About these data: all values are estimated by a machine-learned model of the named method and are neither calculated nor measured. Some random noise has been added.

For the E_b (positive = bound) for neutral defects of the (Re_Ge + Hf_i) complex in diamond-cubic germanium (Fd-3m), ML-estimated HSE yields 2.0 eV.
For the association energy (neutral pair from neutral constituents, energy released on pairing) for a complex of a substitutional Hf impurity and a substitutional La impurity (Hf_Ge–La_Ge) in diamond-cubic Ge (#227), the ML-estimated HSE value is 2.27 eV.
The ML-estimated HSE data give the capture energy (drop in energy on adding one neutral interstitial to the neutral cluster) for an interstitial Fe atom attached to a vacancy with three Be on neighbouring lattice sites in Si (elemental silicon) as 2.0 eV.
We consider an interstitial Zn atom added to the Se4V cluster in diamond cubic Si (remark: all defects neutral), for which the ML-estimated HSE binding energy of the added interstitial is 1.14 eV.
ML-estimated HSE predicts the trapping energy (energy released when the neutral cluster binds one more neutral interstitial) for the C_i defect bound to a vacancy whose nearest neighbours include three P in diamond cubic Si (Fd3̄m, #227) to be 2.1 eV.
With exchange and correlation described by ML-estimated HSE, the neutral-interstitial binding energy for the O_i defect added to a monovacancy with one Mg substituted in its first shell in diamond-cubic Ge (Fd-3m) is 2.6 eV.
Evaluating the stepwise interstitial binding energy for Al at an interstitial site held at a single BeV defect in silicon-I (remark: all defects neutral) with ML-estimated HSE gives 4.98 eV.
For the Ag(i)-Ag(Ge) complex in zinc-blende Si0.5Ge0.5 (ordered alloy), the complex binding energy for neutral pair from neutral constituents (energy cost of separating the pair) at the ML-estimated HSE level of theory is 1.3 eV.
Note on a single SbBe2V defect in diamond cubic Si (Fd-3m) (remark: all defects neutral): cumulative binding energy with ML-estimated HSE is 4.7 eV.
ML-estimated HSE association energy (neutral defects, energy cost of separating the pair) for the Pd(Ge)–Re(Ge) pair in Ge: 0.56 eV.
The binding energy (positive if they attract) (between neutral defects) for a complex of Au in an interstitial position and Ru in an interstitial position (Au_i–Ru_i) in α-germanium, according to ML-estimated HSE, is 0.7 eV.
Here the E$_{b}$ (positive means attraction) for neutral defects for a pair made of scandium at a substitutional site and sulfur at a substitutional site in Si is given by ML-estimated HSE as 2.9 eV.
Within ML-estimated HSE, the pairing energy (neutral pair from neutral constituents, > 0 is attractive) for the carbon–aluminum complex (C_{Ge}–Al_{Ge}) in diamond-cubic Ge (#227) comes to 0.6 eV.
Note on the defect in diamond cubic Si (Fd-3m) made by adding C at an interstitial site to the vacancy-dopant cluster Te3V: incremental binding energy (separate cluster and interstitial minus the combined complex, all neutral) with ML-estimated HSE is about 1.0 eV.
The ML-estimated HSE complex binding energy (neutral pair from neutral constituents, positive = bound) for the (Pd$_\text{i}$ + Cu$_\text{i}$) complex in silicon-I is 0.5 eV.
